About these data: all values are estimated by a machine-learned model of the named method and are neither calculated nor measured. Some random noise has been added.

For Ga on Cd's site next to O on Te's site in zinc-blende CdTe (F-43m), the binding energy Eb (neutral defects, energy cost of separating the pair) expected from ML-DFT-HSE06 is 0.68 eV.
The ML-DFT-r2SCAN functional places the relaxed work of separation for the Zr(0001)/bixbyite-type Sc2O3(110) interface with a sheet density of 5.1e14 Cl atoms per cm² (remark: not checked against measurements) at 0.8 J m⁻².
Q: What is the ML-DFT-r2SCAN dopant segregation energy (positive if the dopant prefers the semiconductor interior to every interface site) for the S-on-Si substitution at the interface of Re on Si(100) (remark: an idealized interface)? A: -1.6 eV.
System: Ca on Ge's site next to Pt on Si's site in zinc-blende SiGe (F-43m, an ordered alloy); functional: ML-DFT-HSE06; complex binding energy (energy released on pairing) for neutral defects: 1.79 eV.
Next is interstitial Ag at the plane of contact between a-In0.8Nb0.2O1.7 and Si(100) (remark: an idealized interface; a learned potential made the glass), where ML-DFT-r2SCAN puts the segregation energy per dopant atom at -1.6 eV.
In the ML-DFT-r2SCAN description of an extra Nb atom between lattice sites at an interface site in the Sr/SiGe(100) stack (remark: an idealized interface), the segregation energy is -1.23 eV.
For reference, the ML-DFT-HSE06 vacancy-dopant cluster binding energy (amount by which the neutral cluster lies below all its isolated neutral parts) for a vacancy with three Mg and one Al on neighbouring lattice sites in diamond cubic Si (Fd-3m) is about 6.16 eV.
For Si at the Te position paired with interstitial Mn in CdTe, the binding energy (positive if they attract) (between neutral defects) expected from ML-DFT-HSE06 is 2.4 eV.
Based on ML-DFT-HSE06, the E$_{bind}$ (neutral pair from neutral constituents, isolated defects minus complex) for the magnesium–copper complex (Mg$_{Si}$–Cu$_{Ge}$) in zinc-blende Si$_{0.5}$Ge$_{0.5}$ (ordered alloy) is estimated at 1.4 eV.
